crystal, method, remark, ΔEf [eV atom⁻¹]
non-crystalline Si44H30Sr17N9 (mass density 2.124 g cm⁻³), ML-r²SCAN+rVV10, a learned potential made the glass, -0.36